# Predictions of a model fitted to DFT for known or invented materials

compound  symmetry  system  functional  remark  result
Ta3Ir on top of SiO2  -  -  ML-r2SCAN meta-GGA  a learned potential made the glass  rigid work of separation 2.25 J m-2
junction between AlGaAs (Al fraction 0.8125) and InAlP (In fraction 0.3125), strained to In0.25Ga0.75As (001)  -  -  ML-HSE06 with spin–orbit coupling  this method failed a lab check  conduction band offset ΔEc (positive if lower in Al0.8125Ga0.1875As) -0.23 eV
In0.625Ga0.375As/InAs on Zn0.0625Cd0.9375Se(110)  -  -  ML-HSE06 with spin–orbit coupling  this method failed a lab check  valence band offset ΔEv (positive if lower in InAs) 0.07 eV
glassy silicon strontium oxide (Sr/(Si+Sr) = 0.36)  -  -  ML-HSE06 hybrid DFT  a learned potential made the glass  predicted Eg including tail states 5.38 eV
La4Sb6O19  I23  -  ML-r2SCAN meta-GGA  -  formation enthalpy -2.31 eV per atom
Mn3Rh  Fm-3m  interchange of one Mn atom and one Rh atom, charge: 0  ML-r2SCAN meta-GGA  -  antisite pair formation energy (nearby sites) 0.54 eV
junction between In0.875Ga0.125As0.8125Sb0.1875 and In0.4375Al0.375Ga0.1875Sb, strained to In0.25Al0.75Sb (001)  -  -  ML-HSE06 with spin–orbit coupling  this method failed a lab check  valence band offset ΔEv (positive if lower in In0.4375Al0.375Ga0.1875Sb) -0.18 eV
CsK2In6  P4/mmm  -  ML-r2SCAN meta-GGA  -  G 8.7 GPa